Machine-learning estimates for known or invented materials (not first-principles results).

Compound, Functional, Remark, Electron injection barrier [eV]
Ni3P (101)/CaF2 (111), ML-r²SCAN+rVV10 with HSE06 band edges, this method failed a lab check, 3.62
"TaN (10-10) (P-62m)/K3Sb (0001), coincidence cell 4", ML-r²SCAN+rVV10 with HSE06 band edges, this method failed a lab check, -0.28
NbB2 (10-11)/PbSe (100), ML-r²SCAN+rVV10 with HSE06 band edges, this method failed a lab check, -0.38
TiSi2 (010) (Cmcm)/PrBr3 (10-10), ML-r²SCAN+rVV10 with HSE06 band edges, this method failed a lab check; 4f levels left out, 0.80